Neural-network predictions for possibly hypothetical materials (not simulated directly).

Ba₄PtBi₂ (011̄2) surface in R3̄m; ML-r2SCAN+rVV10; E_vac − E_VBM: 2.81 eV
Zn₂Cd₂PSeSBr (120) surface in P222₁; ML-DFT-r2SCAN; E_vac − E_VBM: 5.91 eV
Mo₂Sc₁₈TeO₃₆ (0001) surface in P3̄; ML-DFT-r2SCAN; E_vac − E_VBM: 6.95 eV
HfSrSe₃ (001) surface in Pnma; ML-r2SCAN+U; E_vac − E_VBM: 5.81 eV